Surrogate-model predictions

Rh [Fm-3m, cubic], migration of the helium interstitial, fcc by ML-estimated r2SCAN -> migration barrier 0.23 eV
AlN [P63mc, hexagonal], migration of the manganese interstitial, wurtzite, 3+ charge state by ML-HSE06 -> migration barrier 2.16 eV
InP [F-43m, cubic], migration of the manganese interstitial, zinc-blende, 1+ charge state by ML-estimated HSE06 -> migration barrier 0.69 eV
SnO2 [P42/mnm], Pt migration by the interstitial mechanism, rutile, charge 0 by surrogate r2SCAN -> migration barrier 0.79 eV
C [Fd-3m, cubic], migration of the vanadium interstitial, diamond-cubic, 2+ charge state by ML-predicted r2SCAN -> migration barrier 2.45 eV
SnO [P4/nmm, tetragonal], migration of the platinum interstitial, tetragonal, neutral charge state by ML-estimated r2SCAN -> migration barrier 0.94 eV
ZrO2 [P42/nmc], Nb migration by the interstitial mechanism, tetragonal, charge +4 by estimated r2SCAN -> migration barrier 2.14 eV
SiO2 [P3221, trigonal], migration of the beryllium interstitial, α-quartz, neutral charge state by ML-estimated HSE06 -> migration barrier 1.45 eV
ZrN [Fm-3m, cubic], vacancy-assisted diffusion of substitutional arsenic on nitrogen sites, rock-salt by ML-r2SCAN -> migration barrier 3.97 eV
NiSi [Pnma, orthorhombic], vacancy-assisted diffusion of substitutional magnesium on silicon sites, orthorhombic by surrogate r2SCAN -> migration barrier 1.84 eV
GaSb [F-43m], Br migration by the interstitial mechanism, zinc-blende, charge +1 by ML-HSE06 -> migration barrier 1.11 eV
Si2N2O [Cmc21, orthorhombic], migration of the palladium interstitial, orthorhombic, 2+ charge state by ML-predicted r2SCAN -> migration barrier 0.67 eV
HfO2 [P21/c, monoclinic], migration of the selenium interstitial, monoclinic, 2+ charge state by ML-HSE06 -> migration barrier 2.65 eV
ZnS [F-43m], Sn migration by the vacancy mechanism, zinc-blende, on Zn's site, paired with a vacancy of Zn, charge 0 by ML-r2SCAN -> migration barrier 1.61 eV
TiO2 [P42/mnm, tetragonal], vacancy-assisted diffusion of substitutional selenium on oxygen sites, rutile, 2+ charge state by ML-r2SCAN -> migration barrier 1.83 eV
YOF [R-3m], La migration by the interstitial mechanism, rhombohedral, charge +3 by estimated HSE06 -> migration barrier 2.51 eV